Neural-network predictions for real and hypothetical materials:

When 1L phosphorene on a Cd(10-10) electrode is calculated with ML-r²SCAN+rVV10 with HSE06 band edges (remark: this method failed a lab check), the Schottky barrier to the conduction band is 0.32 eV.
When V-ended VB2(0001) covered by Ga(010) is calculated with ML-r²SCAN+rVV10 (remark: this method failed a lab check), the interfacial cleavage energy is 3.78 J m-2.
We ran ML-DFT (r2SCAN) on monoclinic Y2MgTe4 (yttrium magnesium telluride) (space group C2/m, no. 12) and found that its formation energy is -1.48 eV/atom.
When tetragonal ZnCr5S8 (zinc chromium sulfide) (space group I-4m2, no. 119) is calculated with ML-hybrid DFT (HSE06), the total (electronic + ionic) dielectric constant is 11.1.
We ran ML-HSE06 on a learned potential's paths on Be_i diffusion in rhombohedral CdBeS2 (cadmium beryllium sulfide) (space group R3m, no. 160) (ion charge: 2, path: the easiest) and found that its migration energy barrier is 0.92 eV.
We ran ML-r²SCAN with HSE06 band edges on YRh on InP(001) (remark: this method failed a lab check) and found that its Schottky barrier to the conduction band is 0.06 eV.
We ran ML-DFT (r2SCAN) on rhombohedral Y8CO4N3 (space group R-3m, no. 166) and found that its bulk modulus is 162 GPa.
We ran ML-r²SCAN+rVV10 with HSE06 band edges on 1L GaTe on a Pd(110) electrode (remark: this method failed a lab check) and found that its Schottky barrier to the conduction band is 0.98 eV.
We ran ML-r²SCAN+rVV10 on RbCeTeSe (space group R3m) and found that its estimated energy gap is 0.96 eV.
When the (221) surface of MgMo3 (space group Pm-3m) is calculated with ML-DFT (r2SCAN), the surface energy γ is 2.21 J m-2.
When a neutral missing silicon atom in trigonal Th2Fe9Si (thorium iron silicide) (space group P3m1, no. 156) (under silicon-rich conditions) is calculated with ML-DFT (r2SCAN), the energy of formation is 2.49 eV.
When W3Sr on amorphous HfSiO4 is calculated with ML-DFT (r2SCAN) (remark: a learned potential made the glass), the unrelaxed work of separation is 2.00 J m-2.
When BGaTiOx glass (B:Ga:Ti = 80:10:10) is calculated with ML-r²SCAN+rVV10 (remark: a learned potential made the glass), the density (d) is 2.32 g/cm³.
We ran ML-HSE06 + SOC on the Ga0.5In0.5As/AlAs heterojunction on InP(001) (remark: this method failed a lab check) and found that its CBM of AlAs relative to In0.5Ga0.5As is 0.59 eV.
When the IrSn2/AlN(10-10) contact is calculated with ML-r²SCAN with HSE06 band edges (remark: this method failed a lab check), the Schottky barrier to the conduction band is 3.00 eV.
When orthorhombic NH4VO2(HPO4) (space group Pca21, no. 29) is calculated with ML-r²SCAN+rVV10, the estimated energy gap is 2.78 eV.